Machine-learning estimates, not calculations

When HfMo2(100)/SrSb2O6(10-12) is calculated with ML-r²SCAN+rVV10 (remark: this method failed a lab check: work of separation), the work of separation is 3.97 J/m2. We ran ML-r²SCAN+rVV10 on ZnSe(111)B/RuGa2(001) and found that its work of separation is 1.16 J/m2. When BeS(111)A/InGaO3(0001) is calculated with ML-r²SCAN+rVV10, the work of separation is 2.38 J/m2. When Ta(110) on a Bi2O3(010) substrate is calculated with ML-r²SCAN+rVV10 (remark: this method failed a lab check: a work of adhesion's change between two substrates), the work of separation is 2.17 J/m2. We ran ML-r²SCAN+rVV10 on Im-3m Li(100) on Fm-3m ZrN(100) and found that its work of separation is 1.5 J/m2. When cubic CdSe(100)/BaZnOS(010) is calculated with ML-r²SCAN+rVV10, the work of separation is 0.54 J/m2. We ran ML-r²SCAN+rVV10 on Be(0001)/SrWO4(001) (remark: this method failed a lab check: work of separation) and found that its work of separation is 0.5 J/m2. We ran ML-r²SCAN+rVV10 on P63/mmc Mg(0001) on P63mc AlN(0001)B (remark: this method failed a lab check: work of separation) and found that its work of separation is 2.16 J/m2. We ran ML-r²SCAN+rVV10 on Nb(110)/Sr2TiO4(001) (remark: this method failed a lab check: work of separation) and found that its work of separation is 1.57 J/m2. We ran ML-r²SCAN+rVV10 on Cmcm ZrGe2(010) on Pmmn TaNi3(001) and found that its work of separation is 3.72 J/m2. When Cu(100)/Cs2ZrCl6(111) is calculated with ML-r²SCAN+rVV10 (remark: this method failed a lab check: work of separation), the work of separation is 0.32 J/m2. We ran ML-r²SCAN+rVV10 on Mn2Au(103)/CaO(100) (remark: this method failed a lab check: work of separation) and found that its work of separation is 1.05 J/m2. We ran ML-r²SCAN+rVV10 on TiC(100)/K2SO4(001) (remark: this method failed a lab check: work of separation) and found that its work of separation is 0.32 J/m2. When Cu2WS4(001)/NaLuS2(10-14) is calculated with ML-r²SCAN+rVV10, the work of separation is 0.42 J/m2. When TiAl3(101)/FeSn(0001) is calculated with ML-r²SCAN+rVV10, the work of separation is 3.41 J/m2. When SrZrN2(10-14)/K2PtCl6(100) is calculated with ML-r²SCAN+rVV10, the work of separation is 0.97 J/m2.